Surrogate-model predictions

When Hf-site Li neighboring Hf-site Si in monoclinic HfO2 is calculated with surrogate HSE06 (remark: shallow levels aren't counted), the charge-state transition level (3−/−) referenced to the VBM is 1.87 eV. When Si-site Fe neighboring Si-site Ta in zircon (O4SiZr) is calculated with ML-HSE06, the binding energy E_b (Fe_Si (q = -2) + Ta_Si (q = 0) → (Fe_Si-Ta_Si) (q = -2), energy released on pairing) is 0.54 eV. When Mg on B's site next to Na on B's site in BN (F-43m) is calculated with ML-HSE06, the binding energy E_b (neutral pair from neutral constituents, energy released on pairing) is 1.82 eV. We ran estimated HSE06 on Mg on Ga's site next to interstitial N in zinc-blende GaAs (F-43m) and found that its binding energy E_b (Mg_Ga (q = -1) + N_i (q = 0) → (Mg_Ga-N_i) (q = -1), energy released on pairing) is 0.37 eV. When vanadium migration by the interstitial mechanism in Ge (Fd-3m) (diamond-cubic, charge +3) is calculated with ML-estimated r2SCAN, the migration barrier is 0.96 eV. When Al-site Fe neighboring Al-site Y in corundum (Al2O3) is calculated with ML-predicted HSE06 (remark: shallow levels aren't counted), the charge-state transition level (+/2+) referenced to the VBM is 0.51 eV. When Ga-site Mg neighboring a missing Ga atom in hexagonal GaN is calculated with ML-estimated HSE06, the binding energy E_b (Mg_Ga (q = -1) + v_Ga (q = -1) → (Mg_Ga-v_Ga) (q = -2), energy released on pairing) is -0.31 eV. We ran ML-HSE06 on S-site F neighboring W-site Ge in tungstenite (S2W) (P6_3/mmc, no. 194) and found that its binding energy E_b (F_S (q = +1) + Ge_W (q = -1) → (F_S-Ge_W) (q = 0), energy released on pairing) is 1.18 eV. When Al on C's site next to O on C's site in 4H-SiC (P63mc) is calculated with estimated HSE06 (remark: shallow levels aren't counted), the charge-state transition level (−/0) referenced to the VBM is 2.48 eV. When diffusion of the Sc_Be-v_Be complex in BeO (P6_3mc, no. 186) (wurtzite, charge state -1) is calculated with ML-r2SCAN, the migration barrier is 2.32 eV. We ran ML-estimated HSE06 on a substitutional B dopant neighboring the Mn interstitial in C (Fd-3m, no. 227) and found that its binding energy E_b (B_C (q = -1) + Mn_i (q = +1) → (B_C-Mn_i) (q = 0), energy released on pairing) is 1.59 eV. When Cd on Mg's site next to a vacancy of O in MgO (Fm-3m) is calculated with ML-predicted HSE06, the binding energy E_b (Fermi level at the valence band maximum, energy released on pairing) is -0.71 eV.